Estimated by a model fitted to DFT

[ML-predicted HSE06] monoclinic HfO2, Fe replacing a Hf atom paired with interstitial Cu: binding energy (Fermi level at the host's own trapped hole's level) = -0.18 eV